Approximate values from a learned model.

compound  space group  functional  result
ZnSe2  Pa-3  ML-r2SCAN meta-GGA  Tr(κL)/3 of the isotopically pure material at 300 K (BTE, r2SCAN functional) 1.49 W/mK
UIn7O4  I4/mcm  ML-r2SCAN meta-GGA  G 19.4 GPa